Crystal & Symmetry & Case & Functional & Remark & Result \\
\hline
YClF2 & R-3m & - & ML-r2SCAN+rVV10 & - & m* of holes parallel to the (001) plane 2.47 m₀ \\
RbNb2O2(VO4)(V2O7) & C2/c & - & ML-r2SCAN+U & - & transverse sound velocity 2.77 km/s \\
MnB2TiO6 & R3 & - & ML-r2SCAN+U shifted to the HSE06 gap & - & direct absorption onset at α = 10 μm⁻¹ 3.39 eV \\
Rb4Hg2PbF5 & C2/m & - & ML-r2SCAN+rVV10 & - & reflectivity for light of wavelength 450 nm 12.2 % \\
BiTeSe & P21/c & at 300 K & ML-r²SCAN & - & wave-like tunneling share of κL in percent 8.8 \\
ScHO & P-4n2 & - & ML-r2SCAN+rVV10 & - & cohesion energy 5.55 eV atom⁻¹ \\
Tl2HgPdI6 & C2/m & - & ML-r2SCAN + spin-orbit coupling & - & spin splitting of the valence band 0.00 meV \\
amorphous Sn54Mg36Ga10 oxide & - & - & ML-r2SCAN+rVV10 & a learned potential made the glass & mean cationic coordination number ⟨CN⟩ 5.44 \\